| Crystal | Space group | Method | Pressure coefficient of the band gap dE_g/dP [meV/GPa] |
|---|---|---|---|
| triclinic Ca(H2PO2)2 (calcium hypophosphite) | P-1 | ML-r2SCAN+rVV10 | -47 |
| monoclinic V3BiO9 | Cc | ML-r2SCAN meta-GGA | -19 |
| BaCu2SiSe4 | I222 | ML-r2SCAN+rVV10 | -107 |
| triclinic C22H18Cu4Cl4N4S2 | P-1 | ML-r2SCAN+rVV10 | 6 |
| monoclinic Li2Zn3Ag4Ge3Te3S9 | Cm | ML-r2SCAN meta-GGA | 47 |
| tetragonal Al2SnSe4 | P-42m | ML-r2SCAN+rVV10 | -112 |
| cubic Cs2RuCl6 (cesium hexachlororuthenate) | Fm-3m | ML-r2SCAN+rVV10 | -43 |
| hexagonal Mg2ZnTe3 | P6_3/mcm | ML-r2SCAN meta-GGA | -34 |
| orthorhombic Na3Gd2(BO3)3 | Amm2 | ML-r2SCAN meta-GGA | 54 |
| Na2HPO4·H2O | P-1 | ML-r2SCAN meta-GGA | 111 |
| LaMo2O6 | P21 | ML-r2SCAN+U | -10 |
| orthorhombic La4O4Te3 | Amm2 | ML-r2SCAN meta-GGA | 7 |
| rhombohedral RbLaS2 | R-3m | ML-r2SCAN+rVV10 | -43 |
| orthorhombic Tl3NbO4 | Imm2 | ML-r2SCAN meta-GGA | -152 |
| rhombohedral HfNBr (hafnium nitride bromide) | R-3m | ML-r2SCAN+rVV10 | -27 |
| orthorhombic Sr3SnTe4 | Pmn2_1 | ML-r2SCAN+rVV10 | -104 |
| cubic SrZn3Sn4O12 | Im-3 | ML-r2SCAN meta-GGA | 45 |
| tetragonal RbGaGeO4 | I-4 | ML-r2SCAN meta-GGA | 54 |
| monoclinic CaMnSi3S3O15 | C2/c | ML-r2SCAN meta-GGA | -19 |
| hexagonal AlH3 (alane) | P6_3cm | ML-r2SCAN meta-GGA | 72 |
| CdH4TeO6 | Pna21 | ML-r2SCAN+rVV10 | 42 |
| monoclinic Na2Mn(SO4)2 | C2/c | ML-r2SCAN+U | 31 |
| triclinic Ni3Al2ZrO8 | P-1 | ML-r2SCAN meta-GGA | -2 |